SrTe2 [I4/mcm]; ML-HSE06; electronic contribution to the dielectric constant: 7.58
(010)-oriented Sr2ScInS5 surface [Cmc21], from the bulk band edges; ML-HSE06; ionization energy: 6.91 eV